La₆ZnGe₂S₁₄ (P3, trigonal) by ML-r2SCAN → εs 17.6
MnTiO₃F (P4̄m2, tetragonal) by ML-r2SCAN+U and HSE06 → εs 31.5
Y3Ga2I3O15 (I4/mmm) by ML-r2SCAN → εs 16.0
Tl₂FeSbF₆ (P2₁/m, monoclinic) by ML-r2SCAN+U and HSE06 → εs 21.8
HfGeVO₆ (P4₂nm, tetragonal) by ML-r2SCAN+U → εs 39.0
PtSc₂S₄ (C2/c, monoclinic) by ML-r2SCAN and r2SCAN+rVV10 → εs 18.9
TaPO₄ (P4̄2m, tetragonal) by ML-r2SCAN+U and HSE06 → εs 12.4
C20H28CoN4O12 (P-1) by ML-r2SCANh → εs 4.31
La2MgTiO6 (P21/c) by ML-r2SCAN → εs 31.1
K₂Mn(CO₃)₂ (R3̄m, rhombohedral) by ML-r2SCAN and HSE06 → εs 7.6
SnTeO₄ (P1̄, triclinic) by ML-r2SCAN+rVV10 and PBEsol+U → εs 20.0
Mo₅S₁₂ (Pbcn, orthorhombic) by ML-r2SCAN+U and HSE06 → εs 9.7
Si(PO4)(OH) (C2/c) by ML-r2SCAN → εs 7.2
Ra₂In₂O₅ (Ima2, orthorhombic) by ML-r2SCAN → εs 14.9
CsAg₂Ho(PO₄)₂ (P3̄m1, trigonal) by ML-r2SCAN → εs 10.0
Sr₄Cr₃O₉ (P1, triclinic) by ML-r2SCAN+U and HSE06 → εs 16.6
Rb₂UWSb₂O₁₂ (Pmc2₁, orthorhombic) by ML-r2SCAN → εs 15.1
PrBO3 (P-1) by ML-r2SCAN → εs 12.6
Ba₇CaBi₈B₈S₃₂ (P1̄, triclinic) by ML-r2SCAN → εs 25.1
BaMg₂Sb₂ (P3̄m1, trigonal) by ML-r2SCAN and r2SCAN+rVV10 → εs 14.0
CsTlF₃ (I4/mcm, tetragonal) by ML-PBEsol+U → εs 13.2
gallium trifluoride (GaF₃) (Pm3̄m, cubic) by ML-r2SCAN → εs 6.13
La₃Hf₂I₇Br₃ (P1̄, triclinic) by ML-r2SCAN and HSE06 → εs 9.5
SrSnS₃ (Pnma, orthorhombic) by ML-r2SCAN → εs 16.8
GdMgV₃CuO₉ (P1, triclinic) by ML-r2SCAN+U and HSE06 → εs 25.3
NaTbO2 (R-3m) by ML-r2SCAN → εs 14.6
K2CaNpTe4 (P2/m) by ML-r2SCAN and r2SCAN+rVV10 → εs 11.3
Sn(VO4)(OH) (P-1) by ML-r2SCANh → εs 8.8
double perovskite Ba₂InSbO₆ by ML-r2SCANh → εs 17.2
NaSrP3O6N3H3 (C2/m) by ML-r2SCAN → εs 6.6
copper niobium sulfide (Cu₃NbS₄) (P4̄3m, cubic) by ML-r2SCAN → εs 6.44
CdZn4Te4S (Imm2) by ML-r2SCAN and r2SCAN+rVV10 → εs 10.2